Estimated by a model fitted to DFT

FeCo (110) [Pm-3m] on Ni3Ge (100) [Pm-3m] was studied in ML-r2SCAN+rVV10, where its ideal work of separation equals 4.61 J/m².
Co2FeAl (100) [Fm-3m] on ThSe2 (100) [Pnma] was studied in ML-r2SCAN+rVV10 (remark: this method failed a lab check: work of separation), where its ideal work of separation equals 2.19 J/m².
Zn (0001) [P63/mmc] on NbTe4 (111) [P4/mcc] was studied in ML-r2SCAN+rVV10, where its ideal work of separation equals 0.61 J/m².
Within ML-r2SCAN+rVV10, La (111) on top of MoSi2 (101) (molybdenum disilicide type) (remark: this method has passed no lab check, and failed one on pairs that react) is found to have an ideal work of separation of 3.15 J/m².